Formula & Symmetry & Theory & E$_{form}$ [eV atom⁻¹] \\
\hline
Ga$_{3}$Ru & C2/m, monoclinic & ML-r²SCAN & -0.4 \\